Calculated results with some random noise added

* SnO in P4/nmm, O-site Cl with an adjacent O vacancy carrying total charge +3, tetragonal: approximate r2SCAN (remark: The lowest form's or the saddle's largest moves, in the smaller cell and then in HSE06, add up to over 0.8 Å, so HSE06's value is less sure) migration barrier (within the (0 0 1) plane) 0.86 eV
* α-Al2O3 in R-3c, nearest-neighbour configuration of the C-on-Al substitution and a single O vacancy: approximate HSE06 (remark: C_Al–v_O(-1) can rearrange into a lower defect; C_Al–v_O can rearrange into a lower defect) complex binding energy for total charge -1 2.56 eV
* HfZrO4 in Pc, complex of a Sc atom occupying a Hf site and a H interstitial, an ordered alloy: approximate HSE06 pair binding energy (Sc_Hf(-1) + H_i(+1) → Sc_Hf–H_i(0)) -0.11 eV
* α-quartz SiO2, complex of substitutional Ga on the Si sublattice and a Ga_Si substitution: approximate HSE06 (remark: the host may rearrange around Ga_Si–Ga_Si(+1)) E(+1/0) − E_VBM 0.16 eV
* HfO2, interstitially diffusing In in the +1 charge state, monoclinic: approximate r2SCAN migration barrier (within the (1 0 0) plane) 2.2 eV
* InGaZnO4 in P2/m, In vacancy and Li occupying one Zn site side by side, an ordered alloy: approximate HSE06 (remark: Li_Zn–v_In can rearrange into a lower defect) binding energy (positive if they attract) (Li_Zn(-1) + v_In(-2) → Li_Zn–v_In(-3)) -0.24 eV
* monoclinic Ga2O3, Be_Ga-Mg_Ga complex: approximate HSE06 pair binding energy (Be_Ga(0) + Mg_Ga(0) → Be_Ga–Mg_Ga(0)) 0.35 eV
* AlAs in F-43m, H_int(-1), zinc-blende: approximate HSE06 migration barrier (in all three dimensions) 1.01 eV
* wurtzite ZnO, V_O defect and the Al-on-Zn substitution on neighbouring sites: approximate HSE06 binding energy of the pair in charge state +3 -0.94 eV
* anatase TiO2 in I41/amd, complex of Mg at a Ti site and a H atom at an interstitial site: approximate HSE06 (remark: the host may rearrange around Mg_Ti–H_i(+2); the host may rearrange around Mg_Ti(+2)) Fermi-level-dependent binding energy at the host's own trapped hole's level 0.16 eV
* bixbyite In2O3, Al occupying one In site adjacent to a single Ga atom replacing In: approximate HSE06 binding energy of the complex formed via Al_In(0) + Ga_In(0) → Al_In–Ga_In(0) -0.2 eV
* 4H-SiC, pair made of a Cl-on-C substitution and a vanadium-on-Si substitution: approximate HSE06 hybrid DFT binding energy (Cl_C (q = +1) + vanadium_Si (q = -1) ⇌ (Cl_C-vanadium_Si) (q = 0), > 0 is attractive) 1.49 eV
* AlN, interstitial In atom in the +3 charge state, wurtzite: approximate HSE06 (remark: r2SCAN's barrier changed by +0.38 eV from the smaller supercell to the larger, so it may not be converged in the cell's size; In r2SCAN a form with the displaced host atom further from the guest, or the host further rearranged, lies up to 0.3 eV below the lowest compact form) energy barrier for diffusion (excluding formation) (within the (0 0 1) plane) 1.99 eV
* C in Fd-3m, interstitial Sn atom with charge +2, diamond-cubic: approximate r2SCAN (remark: r2SCAN's barrier changed by -0.55 eV from the smaller supercell to the larger, so it may not be converged in the cell's size; In r2SCAN a form with the displaced host atom further from the guest, or the host further rearranged, lies up to 0.5 eV below the lowest compact form) migration energy (in all three dimensions) 4.82 eV
* GaN in P63mc, Ga-site Ge with an adjacent Ga vacancy with charge -2, wurtzite: approximate r2SCAN hopping barrier for long-range diffusion (within the (0 0 1) plane) 2.65 eV
* CaF2, Zn atom at an interstitial site [+2], fluorite-type: approximate r2SCAN hopping barrier for long-range diffusion (in all three dimensions) 2.45 eV
* hexagonal La2O3, N replacing an O atom next to a vacancy on the La site: approximate HSE06 (remark: N_O–v_La(+4) may not be converged) ε(+4/+2) referenced to the valence band edge 1.49 eV
* zinc-blende CdTe in F-43m, F_Te substitution: approximate HSE06 +1/-1 transition level relative to the CBM (downward) 0.04 eV
* monoclinic ZrO2 in P21/c, La_Zr substitutional defect with a single Sc atom replacing Zr as its nearest neighbour: approximate HSE06 (remark: the host may rearrange around La_Zr–Sc_Zr(0)) neutral binding energy 1.54 eV
* hafnon (HfSiO4), B at a site normally held by Si immediately neighbouring Al substituting for Si: approximate HSE06 (remark: Al_Si–B_Si can rearrange into a lower defect) binding energy (positive if they attract) (between neutral defects) 0.57 eV
* InP in F-43m, Ge substituting In and migrating via a In vacancy with charge -2, zinc-blende: approximate r2SCAN migration barrier (in all three dimensions) 2.47 eV
* Si2N2O in Cmc21, F substituting for O adjacent to the Si vacancy: approximate HSE06 (remark: the host may rearrange around F_O–v_Si(+1); v_Si can rearrange into a lower defect) binding energy (positive if they attract) (F_O(+1) + v_Si(0) → F_O–v_Si(+1)) 3.91 eV
* CoSi2 in Fm-3m, vacancy-mediated As diffusion, fluorite-type, on Si's site, paired with a vacancy of Si: approximate r2SCAN long-range migration barrier (in all three dimensions) 2.02 eV
* rhombohedral LaAlO3, complex of a vacant La site and Ca occupying one La site at nearest-neighbour separation: approximate HSE06 (remark: the host may rearrange around Ca_La–v_La(+1); a lower state of Ca_La–v_La(+1) may be missing; the host may rearrange around Ca_La–v_La(0)) location of ε(+1/0) above the valence band edge 0.65 eV
* Ta in Im-3m, Ru on the Ta site paired with a Ta vacancy, bcc: approximate r2SCAN migration barrier (in all three dimensions) 2.19 eV
* zircon-type ZrSiO4, P on Si's site next to a vacancy of O: approximate HSE06 binding energy of the pair in charge state +1 0.83 eV
* cubic Y2O3 in Ia-3, nearest-neighbor pair of a missing O atom and substitutional Zr on the Y sublattice: approximate HSE06 fixed-charge binding energy for Zr_Y(+1) + v_O(+2) → Zr_Y–v_O(+3) -0.32 eV
* zinc-blende GaAs in F-43m, Ga on As's site next to Mg on Ga's site: approximate HSE06 thermodynamic charge transition level (0/-1) from the valence band 0.56 eV
* diamond-cubic Ge in Fd-3m, N on Ge's site next to P on Ge's site: approximate HSE06 binding energy of the neutral pair 1.34 eV
* silicon, nearest-neighbor pair of C at a Si site and As in place of one Si atom: approximate HSE06 association energy for As_Si(+1) + C_Si(0) + e⁻ → As_Si–C_Si(0) 0.18 eV